Ta3Pt3Ga7 (#175) was studied in ML-r2SCAN, where its average interband ε₂ between 800 and 2500 nm equals 32.8. Y2MgPt4Ge3 (P-4m2) was studied in ML-r2SCAN, where its average interband ε₂ between 800 and 2500 nm equals 32.0. CrMn2Ir (#139) was studied in ML-r2SCAN, where its average interband ε₂ between 800 and 2500 nm equals 25.1. CoCuSi8 (#6) was studied in ML-r2SCAN, where its average interband ε₂ between 800 and 2500 nm equals 14.9. Ca3La6Ga3Ir2F3 (C2/m) was studied in ML-r2SCAN, where its average interband ε₂ between 800 and 2500 nm equals 24.0. Within ML-r2SCAN, BaGa12In3 (#123) is found to have an average interband ε₂ between 800 and 2500 nm of 84.7. Within ML-r2SCAN, Mg8Ta3Mo3Ir2Pd2 (#12) is found to have an average interband ε₂ between 800 and 2500 nm of 39.0. Au4MgGeSb2 (I4/mmm) was studied in ML-r2SCAN, where its average interband ε₂ between 800 and 2500 nm equals 45.0. Y2NiZn6 (#164) was studied in ML-r2SCAN, where its average interband ε₂ between 800 and 2500 nm equals 49.1. Ir3GeTe (#129) was studied in ML-r2SCAN+rVV10, where its average interband ε₂ between 800 and 2500 nm equals 22.9. Within ML-r2SCAN, MgAg4 (#87) is found to have an average interband ε₂ between 800 and 2500 nm of 12.5. Within ML-r2SCAN, RuCuZnGe (#216) is found to have an average interband ε₂ between 800 and 2500 nm of 20.1. Y3PdAg2In3 (#189) was studied in ML-r2SCAN, where its average interband ε₂ between 800 and 2500 nm equals 26.7. TaNiAs (#189) was studied in ML-r2SCAN, where its average interband ε₂ between 800 and 2500 nm equals 37.8. BaHfRh2 (#63) was studied in ML-r2SCAN, where its average interband ε₂ between 800 and 2500 nm equals 32.8. MgPd8Sn2 (#71) was studied in ML-r2SCAN, where its average interband ε₂ between 800 and 2500 nm equals 37.9.